formula; symmetry; method; remark; result
TiNi contact on InAs(100); -; ML-r2SCAN; -; interfacial energy γ 0.16 J/m²
C2/c Bi2Ti4O11(201)/I4_1/a BaWO4(001) heterointerface; -; ML-r2SCAN+rVV10 with HSE06 band edges; -; valence-band offset (Bi2Ti4O11 minus BaWO4) 1.15 eV
largely disordered VZr on amorphous Al2O3; -; ML-r2SCAN; a learned potential made the glass; work of adhesion W_ad for rigid separation 4.06 J/m²
YPt2 contact on SiGe(100); -; ML-r2SCAN; -; interfacial energy γ 0.03 J/m²
trigonal MnNbCu2Si2; No. 164; ML-r2SCAN; -; bulk modulus K 152 GPa
monoclinic C12H22Si2; No. 14; ML-r2SCAN+rVV10; -; conduction-band effective mass 3.4 m0
rhombohedral TiTa(PO4)3(0001) surface; No. 161; ML-r2SCAN; -; γ_surf 1.16 J/m²
ML MoSe2 in contact with Cu3Au(111); -; ML-r2SCAN+rVV10; -; work of adhesion W_adh for rigid separation 0.79 J/m²